compound & theory & remark & result \\
\hline
P-3m1 La2O3(0001) on Fm-3m GeTe(100) & ML-r2SCAN+rVV10 with HSE06 band edges & - & ΔE_v (La2O3 relative to GeTe) -3.07 eV \\
SiO2(110) [I-42d] on a ZrS2(0001) [P-3m1] substrate & ML-r2SCAN+rVV10 with HSE06 band edges & - & ΔE_v (SiO2 relative to ZrS2) -3.03 eV \\
SrMg2N2(0001) [P-3m1] on a GaAs(111)B [F-43m] substrate, coincidence cell 2 & ML-r2SCAN+rVV10 with HSE06 band edges & - & ΔE_v (SrMg2N2 relative to GaAs) -0.59 eV \\
ZnAl2O4(110) [Fd-3m] on a BAs(110) [F-43m] substrate & ML-r2SCAN+rVV10 with HSE06 band edges & - & ΔE_v (ZnAl2O4 relative to BAs) -3.65 eV \\
GaN(11-20) [P63mc] on a Ba2ZnBi2(011) [Ibam] substrate & ML-r2SCAN+rVV10 with HSE06 band edges & - & ΔE_v (GaN relative to Ba2ZnBi2) -2.38 eV \\
AgIn5Se8(001) [P-42m] on a CaCN2(01-12) [R-3m] substrate & ML-r2SCAN+rVV10 with HSE06 band edges & - & ΔE_v (AgIn5Se8 relative to CaCN2) -0.18 eV \\
GeF2(100) [P212121] on a Ba2PdF6(100) [Cmce] substrate & ML-r2SCAN+rVV10 with HSE06 band edges & - & ΔE_v (GeF2 relative to Ba2PdF6) 0.74 eV \\
P63/mmc MoTe2(0001) on Fm-3m GeTe(100), fit 3 & ML-r2SCAN+rVV10 with HSE06 band edges & - & ΔE_v (MoTe2 relative to GeTe) -0.77 eV \\
CdSe(100) [F-43m] on a RbTbSe2(10-14) [R-3m] substrate & ML-r2SCAN+rVV10 with HSE06 band edges & 4f levels left out & ΔE_v (CdSe relative to RbTbSe2) 0.09 eV \\
I-42d AgGaSe2(101) on P21/c Ba3P14(011) & ML-r2SCAN+rVV10 with HSE06 band edges & - & ΔE_v (AgGaSe2 relative to Ba3P14) 0.30 eV \\
BaTiO3(100) [Amm2] on an Au2O3(110) [Fdd2] substrate & ML-r2SCAN+rVV10 with HSE06 band edges & - & ΔE_v (BaTiO3 relative to Au2O3) -0.80 eV \\
Si2N2O(010) [Cmc21] on a Cu2O(111) [Pn-3m] substrate & ML-r2SCAN+rVV10 with HSE06 band edges & - & ΔE_v (Si2N2O relative to Cu2O) -1.49 eV \\
InGaN2(100) [Pmc21] [wurtzite (11-20)] on a KBr(110) [Fm-3m] substrate, coincidence cell 2 & ML-r2SCAN+rVV10 with HSE06 band edges & - & ΔE_v (InGaN2 relative to KBr) 1.94 eV \\
BaSiF6(11-20) [R-3m] on a Ba3As2O8(0001) [R-3m] substrate, coincidence cell 2 & ML-r2SCAN+rVV10 with HSE06 band edges & - & ΔE_v (BaSiF6 relative to Ba3As2O8) -3.44 eV \\
ZnS(110) [F-43m] on a ZnGa2O4(110) [Fd-3m] substrate & ML-r2SCAN+rVV10 with HSE06 band edges & - & ΔE_v (ZnS relative to ZnGa2O4) 1.90 eV \\
CaS(100) [Fm-3m] on a CuGaS2(101) [I-42d] substrate & ML-r2SCAN+rVV10 with HSE06 band edges & - & ΔE_v (CaS relative to CuGaS2) -0.69 eV \\